Estimates for ideal, clean interfaces

P-3m1 TiTe2(0001)/I4/mmm Ca4As2O(001) junction
functional: ML-estimated r2SCAN+rVV10
remark: this method failed a lab check: work of separation
interfacial work of separation: 0.55 J/m2

C2/c Cu6Sn5(100) on Pnma Ni2Si(001)
functional: ML-estimated r2SCAN+rVV10
interfacial work of separation: 2.73 J/m2

Pt(001) in contact with MgSiN2(100)
functional: ML-estimated r2SCAN+rVV10
remark: this method failed its lab check
interfacial work of separation: 2.51 J/m2

P-6m2 WC(11-20)/Pnma LaInO3(110) junction
functional: ML-estimated r2SCAN+rVV10
remark: this method failed a lab check: work of separation
interfacial work of separation: 2.8 J/m2

Zn(0001) in contact with MgB-terminated MgB2(10−14)
functional: ML-estimated r2SCAN+rVV10
remark: this method has passed no lab check, and failed one on pairs that react
interfacial work of separation: 1.71 J/m2

P63/mcm Zr5Si3(0001)/R-3m NaErS2(0001) junction
functional: ML-estimated r2SCAN+rVV10
remark: this method failed a lab check: work of separation
interfacial work of separation: 1.5 J/m2

P21/m Nb2Se3(10-1)/Fm-3m Pt(110) junction
functional: ML-estimated r2SCAN+rVV10
interfacial work of separation: 1.91 J/m2

I4/mmm Pa(110)/Fm-3m K2Te(111) junction
functional: ML-estimated r2SCAN+rVV10
remark: this method failed a lab check: work of separation
interfacial work of separation: 0.74 J/m2

Pd(111) in contact with Nb2C(01−12)
functional: ML-estimated r2SCAN+rVV10
remark: this method has passed no lab check, and failed one on pairs that react
interfacial work of separation: 4.09 J/m2

P4/nmm LiOH(001)/Fd-3m Si(100) junction
functional: ML-estimated r2SCAN+rVV10
interfacial work of separation: 0.2 J/m2

P-3m1 PtTe2(0001)/F-43m GaP(111)B junction
functional: ML-estimated r2SCAN+rVV10
remark: this method failed a lab check: work of separation
interfacial work of separation: 0.52 J/m2

I4/mmm Bi2O2Se(101)/P21/m PbTi3O7(101) junction
functional: ML-estimated r2SCAN+rVV10
interfacial work of separation: 0.66 J/m2

I4/mcm Mo5Si3(110)/P4/mbm YB4(001) junction
functional: ML-estimated r2SCAN+rVV10
interfacial work of separation: 3.73 J/m2

P-62m Pd2Si(10-10)/Pmn21 WTe2(001) junction
functional: ML-estimated r2SCAN+rVV10
interfacial work of separation: 1.26 J/m2

Fm-3m NbC(100)/Pmn21 TaIrTe4(001) junction
functional: ML-estimated r2SCAN+rVV10
interfacial work of separation: 0.73 J/m2

Fddd Sc2Se3(001) on Cc Cu2GeSe3(010)
functional: ML-estimated r2SCAN+rVV10
interfacial work of separation: 1 J/m2

R-3m LiPb(11-20) on I41/amd MoB(001)
functional: ML-estimated r2SCAN+rVV10
interfacial work of separation: 1.88 J/m2

Fdd2 Y3Ge5(001)/Fm-3m TaN(100) junction
functional: ML-estimated r2SCAN+rVV10
interfacial work of separation: 1.71 J/m2

Fm-3m Co2MnAl(110)/Pm-3m Ti3AlN(110) junction
functional: ML-estimated r2SCAN+rVV10
interfacial work of separation: 4.35 J/m2

I4/mmm TaNi2(110)/Fm-3m La(100) junction
functional: ML-estimated r2SCAN+rVV10
interfacial work of separation: 3.08 J/m2

Fm-3m TaN(100)/P3121 IrGe4(10-10) junction
functional: ML-estimated r2SCAN+rVV10
interfacial work of separation: 1.92 J/m2

Fm-3m NbN(100)/Fm-3m PbSe(100) junction
functional: ML-estimated r2SCAN+rVV10
remark: this method failed a lab check: work of separation
interfacial work of separation: 1.12 J/m2

P63/m Ti3Se4(10-10)/R-3m PtTe(0001) junction
functional: ML-estimated r2SCAN+rVV10
interfacial work of separation: 1.06 J/m2

Fddd RuAl2(101)/R-3 ZnPtF6(01-12) junction
functional: ML-estimated r2SCAN+rVV10
interfacial work of separation: 1.86 J/m2